# Values estimated by a neural network for known or invented materials (not simulated directly)

* tetragonal Cu2Ni4Ge3Ir3 (space group P-42m, No. 111): ML-r2SCAN formation energy -0.14 eV per atom